Within ML-DFT (r2SCAN), hexagonal Sc<sub>2</sub>SbTe (space group No. 194) is found to have an elastic shear modulus of 41.7 GPa.

The (311) surface of CsK2 (space group Fd-3m) was studied in ML-r2SCAN+rVV10, where its E<sub>surf</sub> equals 0.14 J m-2.

Within ML-r2SCAN on a learned potential's paths, Vac<sub>O</sub> migration in cubic Sr<sub>3</sub>Sn<sub>5</sub>O<sub>12</sub> (strontium tin oxide) (space group No. 230) (path: the easiest) is found to have a migration barrier of 1.02 eV.

Vac<sub>S</sub> migration in monoclinic Nb<sub>5</sub>S<sub>8</sub> (niobium sulfide) (space group No. 12) (ion charge: -2, path: the easiest) was studied in ML-r2SCAN on a learned potential's paths, where its migration barrier equals 1.78 eV.

triclinic WO(SO<sub>4</sub>) (space group No. 2) was studied in ML-r2SCAN+U, where its CBM effective mass equals 0.92 m_0.

Within ML-r2SCAN+rVV10, the ZrTe<sub>2</sub>/single-layer Bi<sub>2</sub>Te<sub>3</sub> junction is found to have an ideal work of separation (unrelaxed) of 0.25 J m-2.

the amorphous HfSiO<sub>4</sub>/Ca<sub>3</sub>Zn interface, interfacial oxygen 7 nm⁻² was studied in ML-DFT (r2SCAN) (remark: a learned potential made the glass), where its work of separation W<sub>sep</sub> without relaxation equals 2.42 J m-2.

Within ML-DFT (r2SCAN), the (130) surface of triclinic Ge<sub>5</sub>H<sub>11</sub>C<sub>5</sub>NO<sub>5</sub> (space group No. 1) is found to have an E<sub>surf</sub> of 0.38 J m-2.